# Neural-network predictions for materials that may not exist (not first-principles results)

With ML-r2SCAN+rVV10 with HSE06 band edges, we obtain for F-43m ZnS(110) on P42/ncm AuI(001) a band offset VBM(ZnS) − VBM(AuI) of -1.5 eV.
With ML-r2SCAN+rVV10 with HSE06 band edges, we obtain for P4/nmm LaOF(100) on R3m BaTiO3(11-20) a band offset VBM(LaOF) − VBM(BaTiO3) of 0.1 eV.
With ML-r2SCAN+rVV10 with HSE06 band edges, we obtain for α-CaF2(110) on rhombohedral KPrO2(10-14) (remark: 4f levels left out) a band offset VBM(CaF2) − VBM(KPrO2) of -3.4 eV.
Calculations on 2H delafossite silver aluminate (10-10) on tin selenide (100) (Pnma), coincidence cell 2 with ML-r2SCAN+rVV10 with HSE06 band edges yield a band offset VBM(AgAlO2) − VBM(SnSe) of -2.0 eV.